At the ML-r²SCAN+rVV10 level, Tl₂W₃Te₇I₆ (P31m) shows a me* of 0.9 m_0.

At the ML-r²SCAN+U level, ZnGaScO₄ (Imma) shows a me* of 0.3 m_0.

At the ML model of a learned potential level, amorphous Si80Al10Sc10 oxynitride with 30% N shows a ρ of 2.7 g cm⁻³.

According to ML-r²SCAN+rVV10 with HSE06 band edges, a platinum (110) contact to 1L-BiOBr (remark: this method failed a lab check) has a Schottky barrier height for electrons of -0.2 eV.